Machine-learning estimates for possibly hypothetical materials:

Compound	Symmetry	Theory	Valence-band spin-splitting strength α_v [eV Å]
Mg5Zn15Se12S8	I4/mmm, #139	ML-r2SCAN + SOC	0.0000